Cs<sub>3</sub>NaBi<sub>4</sub>S<sub>8</sub> in P-1, triclinic, at 300 K / ML-r2SCAN+rVV10 / tunnelling percent of conductivity 41.3
Ba<sub>2</sub>Al<sub>6</sub>O<sub>11</sub> in Pnnm, orthorhombic, at 300 K / ML-r2SCAN meta-GGA / tunnelling percent of conductivity 20.4